Rough figures, taken from calculations and perturbed at random

approximate r2SCAN gives Co diffusing interstitially in monoclinic ZrO<sub>2</sub> (charge state +3, unpaired electrons: 2) (remark: If the spin changes on the way, to 4 unpaired electrons, the barrier in r2SCAN could be as low as 2.93 eV) a barrier to migration along the (1 0 0) plane of 3.14 eV.
approximate HSE06 gives P on Ge's site next to Y on Ge's site in alpha-quartz GeO2 (P3121) (remark: the host may rearrange around P_Ge–Y_Ge(+2); Y_Ge can rearrange into a lower defect; the host may rearrange around Y_Ge(+1)) a binding energy (positive means attraction) for P<sub>Ge</sub><sup>+1</sup> + Y<sub>Ge</sub><sup>+1</sup> → (P<sub>Ge</sub>-Y<sub>Ge</sub>)<sup>+2</sup> of 0.28 eV.
approximate HSE06 gives a vacancy–H defect pair (V<sub>Si</sub>–H<sub>i</sub>) in 4H-SiC (remark: v_Si–H_i can rearrange into a lower defect; v_Si can rearrange into a lower defect) a binding energy (positive means attraction) for E<sub>F</sub> at the VBM of 2.55 eV.
approximate r2SCAN gives Ta diffusing interstitially in wurtzite GaN (charge state +3) (remark: In r2SCAN a form with the displaced host atom further from the guest, or the host further rearranged, lies up to 0.2 eV below the lowest compact form) a barrier to migration along the (0 0 1) plane of 1.58 eV.
approximate HSE06 gives a Be–C defect pair (Be<sub>B</sub>–C<sub>N</sub>) in h-BN a binding energy (positive means attraction) for Be<sub>B</sub><sup>-1</sup> + C<sub>N</sub><sup>0</sup> → (Be<sub>B</sub>-C<sub>N</sub>)<sup>-1</sup> of -1.09 eV.
approximate HSE06 predicts that a Mg–N defect pair (Mg<sub>In</sub>–N<sub>O</sub>) in bixbyite In<sub>2</sub>O<sub>3</sub> (Ia-3, no. 206) has a binding energy (positive means attraction) for Mg<sub>In</sub><sup>-1</sup> + N<sub>O</sub><sup>+2</sup> → (Mg<sub>In</sub>-N<sub>O</sub>)<sup>+1</sup> of 1.8 eV.
approximate HSE06 gives a La–Si defect pair (La<sub>Hf</sub>–Si<sub>Hf</sub>) in ordered Hf<sub>0.5</sub>Zr<sub>0.5</sub>O<sub>2</sub> (Pc, no. 7) (an ordered alloy) (remark: La_Hf–Si_Hf(-1) can rearrange into a lower defect) an ε(0/-1) − E<sub>v</sub> of 0.82 eV.
approximate HSE06 gives a Ge–Sn defect pair (Ge<sub>Si</sub>–Sn<sub>Si</sub>) in Si-I a binding energy (positive means attraction) for Ge<sub>Si</sub><sup>0</sup> + Sn<sub>Si</sub><sup>0</sup> → (Ge<sub>Si</sub>-Sn<sub>Si</sub>)<sup>0</sup> of -0.08 eV.
approximate HSE06 predicts that an Al–vacancy defect pair (Al<sub>Y</sub>–V<sub>O</sub>) in cubic Y<sub>2</sub>O<sub>3</sub> has a binding energy (positive means attraction) for Al<sub>Y</sub><sup>-1</sup> + V<sub>O</sub><sup>-1</sup> → (Al<sub>Y</sub>-V<sub>O</sub>)<sup>-2</sup> of 1.04 eV.
approximate HSE06 gives a H–O defect pair (H<sub>i</sub>–O<sub>i</sub>) in beta-Si<sub>3</sub>N<sub>4</sub> (remark: the host may rearrange around O_i(-2)) a binding energy (positive means attraction) for H<sub>i</sub><sup>-1</sup> + O<sub>i</sub><sup>-2</sup> → (H<sub>i</sub>-O<sub>i</sub>)<sup>-3</sup> of -0.42 eV.
approximate HSE06 gives B on Ga's site next to a vacancy of As in zinc-blende GaAs (F-43m) (remark: B_Ga–v_As can rearrange into a lower defect; v_As can rearrange into a lower defect) a binding energy (positive means attraction) for B<sub>Ga</sub><sup>0</sup> + V<sub>As</sub><sup>+1</sup> → (B<sub>Ga</sub>-V<sub>As</sub>)<sup>+1</sup> of 0.38 eV.
approximate HSE06 predicts that La on Hf's site next to Sr on Hf's site in monoclinic HfO2 (P21/c) (remark: the host may rearrange around La_Hf–Sr_Hf(0); the host may rearrange around La_Hf(+2); the host may rearrange around Sr_Hf(+2)) has a binding energy (positive means attraction) for Fermi level at the host's own trapped hole's level of -0.76 eV.
approximate HSE06 gives a Be–Ti defect pair (Be<sub>Al</sub>–Ti<sub>Al</sub>) in wurtzite AlN a binding energy (positive means attraction) for E<sub>F</sub> at the CBM of -0.36 eV.
approximate HSE06 predicts that a C–Cu defect pair (C<sub>O</sub>–Cu<sub>i</sub>) in quartz (SiO<sub>2</sub>) (P3<sub>2</sub>21, no. 154) has a binding energy (positive means attraction) for C<sub>O</sub><sup>0</sup> + Cu<sub>i</sub><sup>+1</sup> → (C<sub>O</sub>-Cu<sub>i</sub>)<sup>+1</sup> of 1.09 eV.
approximate HSE06 gives a C–vacancy defect pair (C<sub>O</sub>–V<sub>O</sub>) in corundum (Al<sub>2</sub>O<sub>3</sub>) an E<sub>c</sub> − ε(+1/0) of 3.72 eV.
approximate HSE06 predicts that P diffusing interstitially in fluorite-type CaF<sub>2</sub> (charge state +5) (remark: 7 of the search's elastic bands or relaxations gave no result, which could hide a lower path; In r2SCAN a form with the displaced host atom further from the guest, or the host further rearranged, lies up to 0.1 eV below the lowest compact form; In r2SCAN the search met a form with two or more host atoms on other elements' sites, 2.6 eV under the path's top) has an E<sub>m</sub> (3D) of 2.69 eV.
approximate HSE06 gives a Si monovacancy (V<sub>Si</sub>) in hafnon (HfSiO<sub>4</sub>) (remark: v_Si(-4) may not be converged; v_Si can rearrange into a lower defect) an E<sub>c</sub> − ε(-1/-4) of 4.36 eV.
approximate HSE06 predicts that N on O's site next to Sb on Sn's site in rutile SnO2 (P42/mnm) has a binding energy (positive means attraction) for neutral defects of 1.44 eV.
approximate HSE06 gives a Ge–Zr defect pair (Ge<sub>La</sub>–Zr<sub>La</sub>) in hexagonal La<sub>2</sub>O<sub>3</sub> a binding energy (positive means attraction) for Ge<sub>La</sub><sup>-3</sup> + Zr<sub>La</sub><sup>+1</sup> → (Ge<sub>La</sub>-Zr<sub>La</sub>)<sup>-2</sup> of 0.95 eV.
approximate HSE06 predicts that a C–P defect pair (C<sub>S</sub>–P<sub>S</sub>) in 2H-MoS<sub>2</sub> (P6<sub>3</sub>/mmc, no. 194) (remark: C_S–P_S(-2) has its parts in two layers) has an E<sub>c</sub> − ε(-1/-2) of 0.04 eV.
approximate r2SCAN predicts that He diffusing interstitially in anatase TiO<sub>2</sub> (charge state 0) has an E<sub>m</sub> (3D) of 0.33 eV.
approximate HSE06 gives a nitrogen–silicon divacancy (V<sub>N</sub>–V<sub>Si</sub>) in sinoite (Si<sub>2</sub>N<sub>2</sub>O) (remark: v_N–v_Si(-1) can rearrange into a lower defect; v_N–v_Si can rearrange into a lower defect) an ε(0/-1) − E<sub>v</sub> of 2.06 eV.
approximate HSE06 predicts that a Cl–Re defect pair (Cl<sub>Se</sub>–Re<sub>W</sub>) in 2H-WSe<sub>2</sub> (P6<sub>3</sub>/mmc, no. 194) (remark: the donor level of Re_W is probably too deep) has a binding energy (positive means attraction) for Cl<sub>Se</sub><sup>+1</sup> + Re<sub>W</sub><sup>0</sup> → (Cl<sub>Se</sub>-Re<sub>W</sub>)<sup>+1</sup> of 0.37 eV.
approximate HSE06 gives a Be–Cl defect pair (Be<sub>Ga</sub>–Cl<sub>O</sub>) in monoclinic Ga<sub>2</sub>O<sub>3</sub> a binding energy (positive means attraction) for Be<sub>Ga</sub><sup>0</sup> + Cl<sub>O</sub><sup>+1</sup> → (Be<sub>Ga</sub>-Cl<sub>O</sub>)<sup>+1</sup> of 0.59 eV.
approximate HSE06 predicts that a P–H defect pair (P<sub>Te</sub>–H<sub>i</sub>) in zincblende CdTe has a binding energy (positive means attraction) for P<sub>Te</sub><sup>-1</sup> + H<sub>i</sub><sup>+1</sup> → (P<sub>Te</sub>-H<sub>i</sub>)<sup>0</sup> of 1.62 eV.
approximate HSE06 gives a Mg–Mg defect pair (Mg<sub>Ga</sub>–Mg<sub>Ga</sub>) in zincblende GaP an ε(-1/-2) − E<sub>v</sub> of 0.58 eV.
approximate HSE06 gives a Hf–vacancy defect pair (Hf<sub>In</sub>–V<sub>O</sub>) in ZnGaInO<sub>4</sub> (P2/m, no. 10) (an ordered alloy) an ε(+3/+1) − E<sub>v</sub> of 2.37 eV.